Estimates from a network trained on simulations for materials that may not exist:

## monoclinic TiSc2SrS6 (C2/c), at 300 K
ML-r2SCAN results
lattice thermal conductivity at a crystallite size of 100 nm: 1.44 W m-1 K-1

## MgSnS2 (Pnma), at 300 K
ML-r2SCAN+rVV10 results
lattice thermal conductivity at a crystallite size of 100 nm: 1.92 W m-1 K-1

## cubic HfMg6O8 (Fm-3m), at 300 K
ML-r2SCAN results
lattice thermal conductivity at a crystallite size of 100 nm: 5.2 W m-1 K-1

## orthorhombic NbYBa4O8 (Cmmm), at 300 K
ML-r2SCAN results
lattice thermal conductivity at a crystallite size of 100 nm: 1.98 W m-1 K-1